Properties predicted by machine learning for possibly hypothetical materials (not calculations):

According to ML-DFT-r2SCAN, orthorhombic Gd₃Si₂O₈Br [Ima2, #46] (remark: without LO-TO splitting) has a maximum zone-center phonon frequency (no LO-TO splitting) of 1037 cm^-1. According to ML-r2SCANh, orthorhombic Cu₂ZnGeSe₂S₂ [Pmn2₁, #31] (remark: without LO-TO splitting) has a maximum zone-center phonon frequency (no LO-TO splitting) of 361 cm^-1. At the ML-DFT-r2SCAN level, cubic Mg₆ZrO₈ [Fm-3m, #225] (remark: without LO-TO splitting) shows a maximum zone-center phonon frequency (no LO-TO splitting) of 666 cm^-1. According to ML-DFT-r2SCAN, AlInGaCoO6 [P2] (remark: without LO-TO splitting) has a maximum zone-center phonon frequency (no LO-TO splitting) of 738 cm^-1. At the ML-DFT-r2SCAN level, orthorhombic KLu(TeO₃)₂ [Pnma, #62] (remark: without LO-TO splitting) shows a maximum zone-center phonon frequency (no LO-TO splitting) of 832 cm^-1. At the ML-r2SCAN+rVV10 level, tetragonal lithium indium telluride [I-42d, #122] (remark: without LO-TO splitting) shows a maximum zone-center phonon frequency (no LO-TO splitting) of 323 cm^-1. At the ML-DFT-r2SCAN level, trigonal Tl₂Al₂Sb₂O₇ [P-3m1, #164] (remark: without LO-TO splitting) shows a maximum zone-center phonon frequency (no LO-TO splitting) of 972 cm^-1. At the ML-DFT-r2SCAN level, rhombohedral Zr₃Sc₂Ga₃Au₃O₁₅ [R-3m, #166] (remark: without LO-TO splitting) shows a maximum zone-center phonon frequency (no LO-TO splitting) of 775 cm^-1. At the ML-r2SCAN+U level, monoclinic Ca₂CoMoO₆ [C2/m, #12] (remark: without LO-TO splitting) shows a maximum zone-center phonon frequency (no LO-TO splitting) of 797 cm^-1. At the ML-r2SCAN+rVV10 level, orthorhombic Rb₂AgVSe₄ [Fddd, #70] (remark: without LO-TO splitting) shows a maximum zone-center phonon frequency (no LO-TO splitting) of 365 cm^-1. At the ML-r2SCAN+rVV10 level, Fe5Se3S2F5 [Ama2] (remark: without LO-TO splitting) shows a maximum zone-center phonon frequency (no LO-TO splitting) of 487 cm^-1. At the ML-DFT-r2SCAN level, triclinic LiMnMoO₄F [P-1, #2] (remark: without LO-TO splitting) shows a maximum zone-center phonon frequency (no LO-TO splitting) of 915 cm^-1. At the ML-r2SCAN+U level, triclinic MnIn₃AsPt₂O₁₂ [P-1, #2] (remark: without LO-TO splitting) shows a maximum zone-center phonon frequency (no LO-TO splitting) of 715 cm^-1. At the ML-r2SCANh level, orthorhombic potassium tellurate [Fddd, #70] (remark: without LO-TO splitting) shows a maximum zone-center phonon frequency (no LO-TO splitting) of 825 cm^-1. At the ML-r2SCAN+rVV10 level, triclinic P₆H₁₂SnN₈O₄ [P-1, #2] (remark: without LO-TO splitting) shows a maximum zone-center phonon frequency (no LO-TO splitting) of 3525 cm^-1. According to ML-r2SCAN+rVV10, CaCdSe2 [R-3m] (remark: without LO-TO splitting) has a maximum zone-center phonon frequency (no LO-TO splitting) of 225 cm^-1. According to ML-PBE0, cubic Sr₈Zr₃TiGe₄O₂₄ [Pm-3m, #221] (remark: without LO-TO splitting) has a maximum zone-center phonon frequency (no LO-TO splitting) of 851 cm^-1. At the ML-r2SCAN+U level, rhombohedral MgTi₂TcO₆ [R3, #146] (remark: without LO-TO splitting) shows a maximum zone-center phonon frequency (no LO-TO splitting) of 689 cm^-1. At the ML-r2SCAN+rVV10 level, rhombohedral CuYS₂ [R3m, #160] (remark: without LO-TO splitting) shows a maximum zone-center phonon frequency (no LO-TO splitting) of 342 cm^-1. At the ML-DFT-r2SCAN level, triclinic Lu₁₆O₂₃ [P1, #1] (remark: without LO-TO splitting) shows a maximum zone-center phonon frequency (no LO-TO splitting) of 633 cm^-1. At the ML-DFT-r2SCAN level, orthorhombic La₃FeO₇ [C222, #21] (remark: without LO-TO splitting) shows a maximum zone-center phonon frequency (no LO-TO splitting) of 651 cm^-1. According to ML-DFT-r2SCAN, monoclinic Zr₁₅Ti₆Si₁₄ [Cm, #8] (remark: without LO-TO splitting) has a maximum zone-center phonon frequency (no LO-TO splitting) of 419 cm^-1. According to ML-DFT-r2SCAN, cubic La₃FeIn [Pm-3m, #221] (remark: without LO-TO splitting) has a maximum zone-center phonon frequency (no LO-TO splitting) of 159 cm^-1. According to ML-DFT-r2SCAN, Y3Zr2Zn3P3O7 [P2/m] (remark: without LO-TO splitting) has a maximum zone-center phonon frequency (no LO-TO splitting) of 658 cm^-1. At the ML-DFT-r2SCAN level, monoclinic cesium neodymium tetraphosphate [P2₁/c, #14] (remark: without LO-TO splitting) shows a maximum zone-center phonon frequency (no LO-TO splitting) of 1327 cm^-1. According to ML-DFT-r2SCAN, orthorhombic RbAgUTe₃ [Cmcm, #63] (remark: without LO-TO splitting) has a maximum zone-center phonon frequency (no LO-TO splitting) of 157 cm^-1. According to ML-r2SCAN+rVV10, K2PtS2 [I-4] (remark: without LO-TO splitting) has a maximum zone-center phonon frequency (no LO-TO splitting) of 337 cm^-1. According to ML-HSEsol, tetragonal manganese niobate [P4₂/mnm, #136] (remark: without LO-TO splitting) has a maximum zone-center phonon frequency (no LO-TO splitting) of 854 cm^-1. According to ML-DFT-r2SCAN, monoclinic CaCuSbSe₃ [P2₁/m, #11] (remark: without LO-TO splitting) has a maximum zone-center phonon frequency (no LO-TO splitting) of 207 cm^-1. According to ML-DFT-r2SCAN, orthorhombic BaMgMnS₃ [Cmcm, #63] (remark: without LO-TO splitting) has a maximum zone-center phonon frequency (no LO-TO splitting) of 351 cm^-1. At the ML-DFT-r2SCAN level, La3RhC4 [C2/m] (remark: without LO-TO splitting) shows a maximum zone-center phonon frequency (no LO-TO splitting) of 1456 cm^-1. At the ML-PBE0 level, rhombohedral Zn₂Hf₇O₁₆ [R-3, #148] (remark: without LO-TO splitting) shows a maximum zone-center phonon frequency (no LO-TO splitting) of 781 cm^-1.